Values estimated by a neural network for materials that may not exist (not first-principles results)

According to ML-r2SCAN+rVV10, amorphous Ti₀.₄₆Ta₀.₃₄La₀.₂O₂.₀₇ (remark: a learned potential made the glass) has a ΔEf of -3.33 eV atom⁻¹.
At the ML-DFT (r2SCAN) level, Sr₂CaSc₂Al₄O₁₂ (space group No. 1) shows a static dielectric constant κ of 13.6.
According to ML-HSE06+D3, Mo4SiSe8 (space group F-43m) has a predicted bandgap energy of 0.97 eV.
At the ML model of a dielectric-dependent hybrid+SOC level, K0.5Ag0.5Nb0.75Sb0.25O3/K0.5Ag0.5TaO3 on SrZrO3(001) (remark: this method failed a lab check) shows an Ec(K₀.₅Ag₀.₅TaO₃) - Ec(K₀.₅Ag₀.₅Nb₀.₇₅Sb₀.₂₅O₃) of 0.62 eV.